Estimated by a model fitted to DFT

MoO2 (−101) covered by Li (110) by surrogate r²SCAN+rVV10 (remark: this method has passed no lab check, and failed one on pairs that react) => work of separation 2.45 J/m²
cubic CoSi (110)/tetragonal CuAlS2 (110) junction by surrogate r²SCAN+rVV10 (remark: this method failed a lab check: work of separation) => work of separation 1.07 J/m²
R-3m Ba2NF(10-14) on Pnma Sr2Ge(001) by surrogate r²SCAN+rVV10 => work of separation 0.69 J/m²
tetragonal TaP (103)/rhombohedral Sr2NBr (10-14) junction by surrogate r²SCAN+rVV10 (remark: this method failed a lab check: work of separation) => work of separation 1.04 J/m²